{"compound": "Rh9Al3O2", "space_group": "P-3m1", "method": "ML-r2SCAN, quasi-harmonic to first order", "mean linear thermal expansion coefficient at 300 K from r2SCAN [ppm/°C]": 8.9}
{"compound": "Cd(0001)–1L-BiOCl interface", "method": "ML-r2SCAN+rVV10", "unrelaxed interfacial cleavage energy [J m⁻²]": 0.31}